Estimates, from a fitted model

# ML-estimated volume per atom [Å³]; ML-estimated formation enthalpy [eV/atom]; ML-estimated Debye temperature [kelvins]
PdMg<sub>2</sub>La is 23.3 -0.54 230
Mn<sub>3</sub>Na<sub>2</sub>S<sub>3</sub>O<sub>12</sub> is 12.32 -1.96 440
Rh<sub>25</sub>Ba<sub>6</sub>S<sub>27</sub> is 18.26 -0.82 300
NiTl<sub>2</sub>NaCl<sub>5</sub> is 25.5 -1.26 170
CuRbSiSe<sub>3</sub> is 26.7 -0.83 190
Zn2P2H4O9 is 10.12 -1.89 410
DyY2Si9 is 17.91 -0.45 450
Tl<sub>2</sub>ZrBr<sub>6</sub>O<sub>18</sub> is 15.97 -0.42 210